Surrogate-model predictions for possibly hypothetical materials:

When Y2Ir2Zn15 in R-3m is calculated with ML-r2SCAN meta-GGA, the compression modulus is 113 GPa. When LaY3B4Pb4O16 in P-1 (at 300 K) is calculated with ML-r²SCAN+U, the lattice thermal conductivity κ_pure of isotopically pure material is 1.18 W/m·K. When Au3Mo deposited on a-Al2O3 is calculated with ML-r2SCAN meta-GGA (remark: a learned potential made the glass), the unrelaxed work of separation is 0.70 J m-2. When tetragonal Ga4Mn2Ti in I4/mmm is calculated with ML-r2SCAN meta-GGA, the shear modulus G is 65 GPa.